At the ML-r2SCAN+rVV10 level, the hafnium (101̄0) surface [No. 194] shows a WF of 3.92 eV.